Machine-learning estimates, not calculations

wurtzite AlN, one Sn atom in place of a host Al atom paired with substitutional Mg on the Al site at nearest-neighbour distance; ML-HSE06 (remark: shallow levels aren't counted); +1/0 thermodynamic level (from VBM) 0.23 eV
InGaZnO4 (P2/m), complex of a chromium atom at an interstitial site and an extra, interstitial zinc atom, an ordered alloy; surrogate HSE06 (remark: shallow levels aren't counted); transition level above valence band (+2/+1) 2.88 eV
zircon, ZrSiO4, Hf_Zr-K_i pair; surrogate HSE06 (remark: shallow levels aren't counted); transition level for -1/-2 relative to the VBM 6.41 eV
Hf0.5Zr0.5O2 in hafnia's polar orthorhombic form, with Hf and Zr in alternate (001) planes, Ge_Hf-Zr_i pair; ML-predicted HSE06 (remark: shallow levels aren't counted); ε(+4/+2) referenced to the valence band edge 3.12 eV
rutile SnO2, Sb on Sn's site next to Si on O's site; ML-predicted HSE06 (remark: shallow levels aren't counted); +3/+1 thermodynamic level (from VBM) 1.79 eV
silicon, S-on-Si substitution immediately neighbouring the Cr_i defect; ML-predicted HSE06 (remark: shallow levels aren't counted); location of ε(+2/+1) above the valence band edge 0.1 eV
monoclinic HfO2, Te on O's site next to interstitial O; surrogate HSE06 (remark: shallow levels aren't counted); +4/+2 thermodynamic level (from VBM) 1.47 eV
wurtzite BeO, C at a site normally held by O as a nearest neighbour of F substituting for O; ML-estimated HSE06 (remark: shallow levels aren't counted); energy of the +1/0 transition above the valence band top 3.35 eV
cubic BN, oxygen atom occupying a nitrogen site paired with scandium at a boron site; ML-estimated HSE06 (remark: shallow levels aren't counted); +1/0 level, VBM-referenced 4.85 eV
bixbyite Y2O3, 1NN complex of an extra Na atom between lattice sites with a single Sc atom replacing Y; ML-predicted HSE06 (remark: shallow levels aren't counted); transition level for +2/+1 relative to the VBM 0.33 eV
low quartz (SiO2), one Ga atom in place of a host O atom directly beside interstitial Cu; surrogate HSE06 (remark: shallow levels aren't counted); +4/+3 level, VBM-referenced 0.86 eV
rock-salt MgO, Ti in place of one Mg atom next to a Fe_i interstitial; estimated HSE06 (remark: shallow levels aren't counted); transition level above valence band (+4/+3) 1.91 eV
alpha-Al2O3 (R-3c), Co atom at an interstitial site next to an extra, interstitial Fe atom; surrogate HSE06 (remark: shallow levels aren't counted); location of ε(+1/0) above the valence band edge 6.63 eV
bixbyite In2O3 (Ia-3), complex of a Ca atom occupying an In site and an extra, interstitial O atom; ML-estimated HSE06 (remark: shallow levels aren't counted); ε(+1/0) above the valence band maximum 1.24 eV
anatase TiO2, Ca_Ti substitution paired with substitutional Mg on the Ti sublattice; ML-estimated HSE06 (remark: shallow levels aren't counted); E(+1/0) − E_VBM 0.79 eV
zinc-blende CdTe (F-43m), nearest-neighbor pair of a V_Te vacancy and a Ba_Cd substitution; ML-predicted HSE06 (remark: shallow levels aren't counted); transition level above valence band (+2/0) 1.07 eV
tetragonal SrTiO3, Be_Sr substitutional defect adjacent to the Ag_Ti substitutional defect; surrogate HSE06 (remark: shallow levels aren't counted); (0/-1) level measured from the valence band maximum 0.77 eV
β-Ga2O3, O vacancy next to a Ga atom at an interstitial site; ML-HSE06 (remark: shallow levels aren't counted); E(+1/-1) − E_VBM 4.18 eV
diamond (C), one H atom in an interstitial position next to Na substituting for C; surrogate HSE06 (remark: shallow levels aren't counted); thermodynamic +1/0 level above the valence band 0.93 eV
zinc-blende InP, Re substituting for In next to a Si atom occupying an In site; ML-estimated HSE06 (remark: shallow levels aren't counted); energy of the +2/+1 transition above the valence band top 0.79 eV
cuprite Cu2O, C at an O site next to a Ti_Cu substitution; estimated HSE06 (remark: shallow levels aren't counted); ε(+1/0) above the valence band maximum 0.2 eV
SiGe, ordered as zinc blende (the real alloy is random), P on Ge's site next to Se on Ge's site; ML-estimated HSE06 (remark: shallow levels aren't counted); +1/0 ionization level above the VBM 1.04 eV
ceria (CeO2), first-neighbour pair formed by Ti at a site normally held by Ce and F substituting for O; estimated HSE06 (remark: shallow levels aren't counted); thermodynamic charge transition level (+2/+1) from the valence band 0.62 eV
hexagonal GaN, Hf replacing a Ga atom paired with substitutional P on the Ga sublattice; estimated HSE06 (remark: shallow levels aren't counted); E(+3/+1) − E_VBM 2.33 eV
sinoite (Si2N2O), Mn substituting for Si next to the Al-on-Si substitution; ML-estimated HSE06 (remark: shallow levels aren't counted); transition level above valence band (+1/0) 0.18 eV
monoclinic ZrO2 (P21/c), La on Zr's site next to interstitial vanadium (V, which isn't a vacancy); surrogate HSE (remark: shallow levels aren't counted); trap level E<sub>t</sub> − E<sub>v</sub> (3+/2+) 0.26 eV
4H-SiC, Cd_C substitutional defect and Ga substituting for Si side by side; estimated HSE06 (remark: shallow levels aren't counted); ε(-1/-2) − E_V 2.14 eV
CaF2 (Fm-3m), one Sb atom in place of a host Ca atom and the B-on-Ca substitution on neighbouring sites; ML-predicted HSE06 (remark: shallow levels aren't counted); ε(+3/+2) − E_V 0.42 eV
bulk 2H-MoS2, one Zn atom in place of a host Mo atom next to N occupying one S site; surrogate HSE06 (remark: shallow levels aren't counted); transition level for -2/-3 relative to the VBM 1.18 eV
zinc-blende GaAs, one Sn atom in place of a host Ga atom as a nearest neighbour of Se occupying one As site; estimated HSE06 (remark: shallow levels aren't counted); +2/0 thermodynamic level (from VBM) 1.03 eV
bulk 2H-WSe2, silver on the tungsten site paired with an O_i interstitial; ML-predicted HSE06 (remark: shallow levels aren't counted); 0/-1 charge-state transition energy above the VBM 0.48 eV
A-La2O3, nearest-neighbor pair of an extra, interstitial Cl atom and a Hf_La substitution; ML-HSE06 (remark: shallow levels aren't counted); +3/+2 charge-state transition energy above the VBM 0.26 eV